Surrogate-model predictions

With ML-hybrid DFT (HSE06), we obtain for C_i diffusion in bixbyite Sc2O3 (neutral) a migration barrier of 2.33 eV.
With ML-hybrid DFT (HSE06), we obtain for the W_Hf–B_Hf complex in ordered Hf0.5Zr0.5O2 (space group Pc) (an ordered alloy) (remark: shallow levels aren't counted) a transition level above valence band (+4/+3) of 0.22 eV.